ML-r2SCAN predicts that Zr3Ni in Immm has a Drude plasma frequency of 3.6 eV.

ML-r2SCAN predicts that Yb4Rh7As6 in P-4m2, #115 has a Drude plasma frequency of 1.9 eV.

ML-r2SCAN predicts that Th6Ga9Cu8Ge3Ir4 in P-4m2, #115 has a Drude plasma frequency of 3.1 eV.

ML-r2SCAN gives Sc3MgY2 in P-31m, #162 a Drude plasma frequency of 2.0 eV.

ML-r2SCAN gives ZrTaCr in Imma, #74 a Drude plasma frequency of 2.8 eV.

ML-r2SCAN predicts that Yb3Dy2Fe3CuGe5 in P4/mmm, #123 has a Drude plasma frequency of 1.6 eV.

ML-r2SCAN predicts that Sc2CrSi2 in C2/m, #12 has a Drude plasma frequency of 1.4 eV.

ML-r2SCAN gives Ba2Er2In3CuSn9Ir3 in P4/mmm, #123 a Drude plasma frequency of 3.4 eV.